| compound | symmetry | theory | remark | highest phonon wavenumber at q = 0 (without LO–TO splitting) [cm-1] |
|---|---|---|---|---|
| Cu2ZrSe3 | C2/m | ML-r²SCAN | without LO-TO splitting | 264 |
| Li₆Y₆Fe₂HgS₁₅ | Cc | ML-r2SCAN+rVV10 | without LO-TO splitting | 398 |
| BaCa₇H₂I₂N₄ | P-1 | ML-r²SCAN | without LO-TO splitting | 821 |
| ZnCr₂SnO₆ | P2₁/c | ML-r²SCAN | without LO-TO splitting | 711 |
| AcIBrF | R3m | ML-r2SCAN+rVV10 | without LO-TO splitting | 265 |
| MgNbF₇ | Pmmn | ML-r²SCAN | without LO-TO splitting | 743 |
| MgVS2 | R-3m | ML-r2SCAN+rVV10 | without LO-TO splitting | 352 |
| MgCaSi | P4/nmm | ML-r²SCAN | without LO-TO splitting | 321 |
| Sr₇Ag₁₅Au₃ | Pm-3m | ML-r²SCAN | without LO-TO splitting | 160 |
| NaTaO₃ (sodium metatantalate) | R3c | ML-PBE0 | without LO-TO splitting | 971 |
| SrCoBiO₆ | P-31c | ML-r2SCAN+U | without LO-TO splitting | 652 |
| Zn5Sm8Mn4O21 | Cmc21 | ML-r2SCAN+U | without LO-TO splitting | 628 |
| BaSi7P10 | P1 | ML-r²SCAN | without LO-TO splitting | 535 |
| Cd₅Nb₄O₁₅ | P-3m1 | ML-r²SCAN | without LO-TO splitting | 871 |
| CaCd2SbAs | P3m1 | ML-r2SCAN+rVV10 | without LO-TO splitting | 186 |
| Ca₃HfNb₃Al₉O₂₄ | C2 | ML-r2SCANh | without LO-TO splitting | 900 |
| BaCu₂ZrZn₄ | I222 | ML-r²SCAN | without LO-TO splitting | 223 |
| NiFeO₃ | R3 | ML-r2SCAN+U | without LO-TO splitting | 611 |
| Cs₂K₂Re₂O₉ | P4₂/m | ML-r²SCAN | without LO-TO splitting | 939 |
| LiCdBO₃ (lithium cadmium borate) | P-1 | ML-r²SCAN | without LO-TO splitting | 1279 |
| AcZnAsO | P4/nmm | ML-r²SCAN | without LO-TO splitting | 412 |
| CaCl₂F₄ | Fddd | ML-PBE0 | without LO-TO splitting | 541 |
| CaZn₂Ga₃Mo₃O₁₂ | P-1 | ML-r2SCAN+U | without LO-TO splitting | 709 |
| Ta₄Ga₂N | Pbam | ML-r2SCAN+U+rVV10 | without LO-TO splitting | 600 |